Surrogate-model predictions

When a BeTe(100) [F-43m]/RuP2(101) [Pnnm] stack is calculated with ML-r2SCAN+rVV10, the interfacial work of separation is 1.72 J/m^2. When an Al(100) [Fm-3m]/Hf5Si3(10-10) [P63/mcm] stack is calculated with ML-r2SCAN+rVV10, the interfacial work of separation is 3.59 J/m^2. We ran ML-r2SCAN+rVV10 on P6/mmm NbB2(0001) on P42/mnm IrO2(110) and found that its interfacial work of separation is 4.99 J/m^2. We ran ML-r2SCAN+rVV10 on Fm-3m NbN(100) on P63/mmc CrSb(10-10) and found that its interfacial work of separation is 0.87 J/m^2. When a ZnSnAs2(100) [I-42d]/ZnIn2Se4(100) [I-4] stack is calculated with ML-r2SCAN+rVV10, the interfacial work of separation is 1.33 J/m^2. We ran ML-r2SCAN+rVV10 on Pm-3m PrMg(110) on P-6m2 WN(0001) and found that its interfacial work of separation is 4.3 J/m^2. When a CoSi(100) [P213]/Ni3P(100) [I-4] stack is calculated with ML-r2SCAN+rVV10, the interfacial work of separation is 3.61 J/m^2. When a TaN(10-10) [P-62m]/LaAlO3(110) [Pm-3m] stack is calculated with ML-r2SCAN+rVV10 (remark: this method failed a lab check: work of separation), the interfacial work of separation is 3.01 J/m^2. When a Sn(101) [I41/amd]/YAlO3(001) [Pnma] stack is calculated with ML-r2SCAN+rVV10 (remark: this method failed a lab check: work of separation), the interfacial work of separation is 0.66 J/m^2. When an YZn(110) [Pm-3m]/PtAs2(110) [Pa-3] stack is calculated with ML-r2SCAN+rVV10 (remark: this method failed a lab check: work of separation), the interfacial work of separation is 2.94 J/m^2. We ran ML-r2SCAN+rVV10 on a Sc3InN(111) [Pm-3m]/HoTl(111) [Pm-3m] stack and found that its interfacial work of separation is 2.36 J/m^2. We ran ML-r2SCAN+rVV10 on an IrO2(101) [P42/mnm]/CaO2(001) [I4/mmm] stack (remark: this method failed a lab check: work of separation) and found that its interfacial work of separation is 0.94 J/m^2.